Machine-learning estimates, not calculations

Calculations on Hf substituting for Cu adjacent to a single C atom replacing O in cuprite Cu2O with surrogate HSE06 yield an energy released by the reaction C_O(-1) + Hf_Cu(+1) → C_O–Hf_Cu(0) of 1.14 eV.
Calculations on interstitial vanadium (V, which isn't a vacancy) next to interstitial vanadium (V, which isn't a vacancy) in diamond cubic Si (Fd-3m) with ML-estimated HSE06 hybrid DFT (remark: shallow levels aren't counted) yield a (+/0) CTL above the VBM of 0.73 eV.